BaCdMo₂F₈ in No. 139 was studied in ML-r2SCAN+rVV10, where its electron effective mass for density of states calculations equals 0.6 m0.